| compound | space group | case | theory | remark | result |
|---|---|---|---|---|---|
| yttrium-tantalum glass (78 at.% Y and 22 at.% Ta, mass density 2.607 g cm⁻³) | - | - | ML-r2SCAN | a learned potential made the glass | static dielectric constant 16.7 |
| MoTiSi3(111) surface | Cmcm | - | ML-r2SCAN | - | surface energy 1.85 J/m² |
| amorphous Mg-Al-Hf-Y-O (cation ratio Mg:Al:Hf:Y = 39:26:23:12) | - | - | ML-r2SCAN with HSE06's shift | a learned potential made the glass; this method failed a lab check | estimated Tauc gap 5.56 eV |
| HfNi2Ga/GaN(0001) interface | - | - | ML-r2SCAN with HSE06 band edges | this method failed a lab check | electron barrier 0.59 eV |
| RhPt3Pd6Fe2 | P4/mmm | - | ML-r2SCAN | - | shear modulus 76 GPa |
| amorphous Y55B37Pb8 oxide | - | - | ML-r2SCAN with HSE06's shift | a learned potential made the glass; this method failed a lab check | estimated Tauc gap 4.65 eV |
| amorphous Sc53Hf47 oxide | - | - | ML-r2SCAN+rVV10 | a learned potential made the glass | formation energy -3.76 eV/atom |
| Re3Au gate electrode on amorphous SiO2 | - | - | ML-r2SCAN | a learned potential made the glass | unrelaxed work of separation 0.37 J/m² |
| BaIrMgSn | R3m | - | ML-r2SCAN | - | estimated band gap 0.00 eV |
| amorphous Hf-Ta-Al-O (cation ratio Hf:Ta:Al = 63:22:15) | - | - | ML-r2SCAN+rVV10 | a learned potential made the glass | density 8.44 g/cm³ |
| Y8Si3Sn4MoW8O48 | P-1 | - | ML-r2SCAN | - | formation energy -2.74 eV per atom |
| SnSr3O5 | P4/ncc | vacant oxygen site (VO) | ML-DD-RSH-CAM | further charges may be stable | transition level above valence band (+1/0) 4.65 eV |
| SiO2/HfO2 (amorphous, oxide dipole layer with V/Sc = 50/50) | - | - | ML-r2SCAN | a learned potential made the glass; this method failed a lab check; the HfO2 is largely crystalline | threshold shift -0.156 V |
| Cu(111) on Mg-ended KMgF3(001) (cubic perovskite structure) | - | - | ML-r2SCAN+rVV10 | this method failed a lab check | work of separation 0.49 J/m² |
| TiSiW3O13 | Cm | - | ML-r2SCAN+U and HSE06 | - | electronic permittivity 4.32 |
| Re2Mo | C2/m | - | ML-r2SCAN | - | shear modulus 160 GPa |